Surrogate-model predictions

ZB GaAs, complex of W occupying one Ga site and the C_As substitutional defect at nearest-neighbour separation / ML-predicted HSE06 / binding energy of the complex formed via C_As(-1) + W_Ga(+3) → C_As–W_Ga(+2): 0.89 eV
zircon (ZrSiO4), complex formed by substitutional germanium on the zirconium site and vanadium at an interstitial site / ML-predicted HSE / association energy (neutral pair from neutral constituents, energy cost of separating the pair): 2.62 eV